Output of a DFT surrogate for known or invented materials:

Crystal & Space group & Method & c-axis electron effective mass [mₑ] \\
\hline
Ba2ZnO2Te & P4/mbm & ML-DFT (r2SCAN) & 0.41 \\